These calculated values have been blurred a little, so none is exact

zinc-blende GaAs, In on Ga's site next to a vacancy of Ga by approximate HSE06 (remark: In_Ga–v_Ga can rearrange into a lower defect; v_Ga can rearrange into a lower defect) -> binding energy when E_F lies at the valence band's top -0.01 eV
baddeleyite (ZrO2), Ca substituting for Zr next to a vacant O site by approximate HSE06 -> binding energy of the complex formed via Ca_Zr(-2) + v_O(+2) → Ca_Zr–v_O(0) 1.63 eV
4H-SiC in P63mc, B_C-Sc_Si complex by approximate HSE06 (remark: B_C–Sc_Si can rearrange into a lower defect) -> ε(0/-1) above the valence band maximum 1.73 eV
orthorhombic Si2N2O, O occupying one N site and one O atom in place of a host N atom on neighbouring sites by approximate HSE06 (remark: the host may rearrange around O_N–O_N(0)) -> neutral complex dissociation energy 2.56 eV
quartz (SiO2) in P3221, Zr on Si's site next to Zr on Si's site by approximate HSE06 -> transition level above valence band (+1/0) 0.26 eV
zircon, ZrSiO4, Mg interstitial, q = +2 by approximate HSE06 -> hopping barrier for long-range diffusion (along [0 0 1]) 0.03 eV
anatase (TiO2), Mg substituting for Ti by approximate HSE06 (remark: the host may rearrange around Mg_Ti(+2); the host may rearrange around Mg_Ti(+1)) -> (+2/+1) level measured from the valence band maximum 0.37 eV
Ni, vacancy-mediated Mn_Ni (V_Ni partner), fcc by approximate r2SCAN -> activation energy for migration (in all three dimensions) 1.43 eV
h-BN in P63/mmc, 1NN complex of Al at a site normally held by B with a vacancy on the B sublattice by approximate HSE06 (remark: Al_B–v_B(0) has rearranged away from the named sites; v_B can rearrange into a lower defect) -> binding energy when E_F lies at the valence band's top 2.59 eV
zinc-blende InP, Zn on the In sublattice with one C atom in place of a host P atom as its nearest neighbour by approximate HSE06 -> energy released by the reaction C_P(-1) + Zn_In(-1) → C_P–Zn_In(-2) -0.66 eV
monoclinic HfO2, W on Hf's site next to Y on Hf's site by approximate HSE06 -> transition level above valence band (0/-1) 3.43 eV
SnO in P4/nmm, vacancy-mediated chlorine diffusion, tetragonal, on O's site, paired with a vacancy of O, charge +1 by approximate r2SCAN -> migration energy (within the (0 0 1) plane) 1.15 eV
InGaZnO4 in P2/m, Al-on-Zn substitution immediately neighbouring the Zn vacancy, an ordered alloy by approximate HSE06 -> energy gain upon Al_Zn(+1) + v_Zn(-2) → Al_Zn–v_Zn(-1) 0.96 eV
zinc-blende ZnSe, aluminum atom occupying a zinc site paired with aluminum on the zinc site by approximate HSE06 -> binding energy (positive if they attract) (Fermi level at the valence band's top) -0.67 eV
HfZrO4 in Pc, C on O's site next to Y on Zr's site, an ordered alloy by approximate HSE06 (remark: the host may rearrange around C_O–Y_Zr(+3)) -> transition level for +3/+2 relative to the VBM 3.7 eV
C-type Sc2O3, N occupying one O site directly beside Si substituting for Sc by approximate HSE06 -> binding energy (positive if they attract) (N_O(+4) + Si_Sc(+1) → N_O–Si_Sc(+5)) 0.25 eV
zinc-blende AlAs, substitutional Si on the Al sublattice beside substitutional O on the As sublattice by approximate HSE06 -> (+2/+1) level measured from the valence band maximum -0.36 eV
β-Ga2O3, C on the O sublattice immediately neighbouring the Ge_Ga substitutional defect by approximate HSE06 -> binding energy (positive if they attract) (between neutral defects) 0.9 eV
corundum (Al2O3), C at a site normally held by O in the first coordination shell of N occupying one O site by approximate HSE06 -> complex binding energy with E_F at mid-gap 1.13 eV
c-BAs, one As atom in place of a host B atom next to a single B vacancy by approximate HSE06 -> neutral complex dissociation energy 2.19 eV
C in Fd-3m, complex of Be on the C sublattice and a single Be atom replacing C at nearest-neighbour separation by approximate HSE06 -> 0/-1 level, VBM-referenced 1.62 eV
hexagonal La2O3 in P-3m1, nearest-neighbor pair of Zr at a La site and N in place of one O atom by approximate HSE06 -> ε(0/-2) referenced to the valence band edge 5.09 eV
tetragonal rutile SnO2, Sb on Sn's site next to Sb on Sn's site by approximate HSE06 -> binding energy when E_F lies at the valence band's top -0.76 eV
wurtzite AlN, nearest-neighbor pair of a Sc atom occupying an Al site and Be in place of one Al atom by approximate HSE06 -> association energy for Be_Al(0) + Sc_Al(0) + h⁺ → Be_Al–Sc_Al(+1) 0.16 eV